Li2ZnTiO4 in I-42m, (001) surface / ML-RPBE / adsorption energy of CO by RPBE -0.30 eV
TbOs2Al2B in P4/mmm, (001) surface / ML-r²SCAN / adsorption energy of H by r2SCAN -0.81 eV
GaP0.125As0.875/Al0.75Ga0.25As0.875P0.125 heterojunction grown on GaAs(001) / ML-HSE06 with spin–orbit coupling (remark: this method failed a lab check) / electron barrier from the first layer into the second 0.10 eV
Mo7RuSe8S8 in P1 / ML-r2SCAN+rVV10 / shear modulus 31.9 GPa
Ca2SnO4(010) covered by ScRh3(110) / ML-r2SCAN+rVV10 (remark: this method failed a lab check) / work of separation 2.81 J/m²
LiLaSbH in P4/nmm / ML-HSE06 / predicted band gap 0.45 eV
L12 PtCu3, Cu–Pt antisite pair, charge: 0 / ML-r²SCAN / energy to exchange two nearby atoms 0.42 eV
Cs2MnW3O12 in R-3m / ML-r2SCAN+U / formation energy -2.23 eV per atom
Y2Co5B4 in Fmmm, (011)-oriented surface / ML-r²SCAN / surface energy 2.38 J/m²
monolayer PtTe2 on PdBi2 / ML-r2SCAN+rVV10 with HSE06 band edges (remark: this method failed a lab check) / electron barrier 0.54 eV
amorphous Sb80Ta20 oxynitride with 28% N / ML-r²SCAN (remark: a learned potential made the glass) / predicted gap with tail states 2.14 eV
amorphous Ge32Ta20Te48 / ML-r2SCAN with HSE06's shift (remark: a learned potential made the glass; this method failed a lab check) / predicted Tauc gap 1.03 eV
kappa-Hf9W4S / ML-PBEsol with spin–orbit coupling / resistivity at 300 K 174 μΩ cm
single-layer antimonene/Fe(100) / ML-r2SCAN+rVV10 / unrelaxed work of separation 2.68 J/m²
amorphous Si59Zn41 oxynitride with 18% N / ML-r2SCAN with HSE06's shift (remark: a learned potential made the glass; this method failed a lab check) / predicted Tauc gap 4.19 eV
Ti0.8Ta0.2O1.8N0.2 deposited on InGaAs2 / ML-r2SCAN with hybrid band edges (remark: a learned potential made the glass; this method failed a lab check) / electron barrier 1.38 eV
In0.375Ga0.625As0.5625Sb0.4375/Al0.375In0.625P heterojunction grown on InP(001) / ML-HSE06 with spin–orbit coupling (remark: this method failed a lab check) / hole barrier from the first layer into the second 0.98 eV
Ga in P6_3/mmc, isolated Mo impurity / ML-r²SCAN / heat of solution from its element 0.50 eV
Ni3Se2(10-11) covered by Fe3Al2Si4(010) / ML-r2SCAN+rVV10 (remark: this method failed a lab check) / work of separation 2.27 J/m²
Al6Hg3Se8O4 in Cm / ML-r2SCAN and r2SCAN+rVV10 / static dielectric constant 12.0
AuSbO4 in Cc / ML-HSE06 / predicted band gap 2.63 eV
β-Ga0.75Al1.25O3/β-In0.25Al0.75GaO3 heterojunction grown on β-AlGaO3(010) / an ML model of a dielectric-dependent hybrid with spin–orbit coupling (remark: this method failed a lab check) / electron barrier from the first layer into the second -0.89 eV
Mg3P2Se9 in P-62m, at 300 kelvin / ML-r2SCAN+rVV10 / isotopically pure lattice thermal conductivity 1.24 W/(m K)
ScWMoO6 in P-31c / ML-r2SCAN+U / hole mass 4.9 m_e